Estimated by a model fitted to DFT

## orthorhombic RuB2(110) covered by cubic MgAu(110)
ML-predicted r2SCAN+rVV10 results
work of separation W_sep: 2.74 J/m^2

## rhombohedral La2GeI2(0001) covered by cubic TaN(100)
ML-predicted r2SCAN+rVV10 results
remark: this method failed a lab check: work of separation
work of separation W_sep: 0.54 J/m^2

## marcasite-type NiSb2(101) covered by rock-salt TbTe(100)
ML-predicted r2SCAN+rVV10 results
work of separation W_sep: 1.29 J/m^2

## I41/amd YSi2(001) on Fm-3m SnF3(100)
ML-predicted r2SCAN+rVV10 results
remark: this method failed a lab check: work of separation
work of separation W_sep: 0.62 J/m^2

## L21 Co2MnAl(100) covered by tetragonal YSi2(001)
ML-predicted r2SCAN+rVV10 results
work of separation W_sep: 4.5 J/m^2

## hexagonal SrAgP(0001) covered by hexagonal Ti2GaC(0001)
ML-predicted r2SCAN+rVV10 results
remark: this method failed a lab check: work of separation
work of separation W_sep: 2.87 J/m^2

## Ti2N(110) (anti-rutile structure) with a Sr(111) overlayer
ML-predicted r2SCAN+rVV10 results
remark: this method has passed no lab check, and failed one on pairs that react
work of separation W_sep: 1.62 J/m^2

## cubic Yb(110) covered by cubic DyH2(110)
ML-predicted r2SCAN+rVV10 results
work of separation W_sep: 1.72 J/m^2

## tetragonal ZnSnAs2(100) covered by orthorhombic SiSe2(110)
ML-predicted r2SCAN+rVV10 results
work of separation W_sep: 0.24 J/m^2

## LaInO3(010) (orthorhombic perovskite structure) with a Pb(111) overlayer
ML-predicted r2SCAN+rVV10 results
remark: this method failed a lab check: a work of adhesion's change between two substrates
work of separation W_sep: 1.76 J/m^2

## scheelite-type CaZnF4(001) covered by bcc W(110)
ML-predicted r2SCAN+rVV10 results
remark: this method failed a lab check: work of separation
work of separation W_sep: 1.15 J/m^2

## RuAl(110) on PtSi(011) (MnP structure)
ML-predicted r2SCAN+rVV10 results
remark: this method has passed no lab check, and failed one on pairs that react
work of separation W_sep: 3.14 J/m^2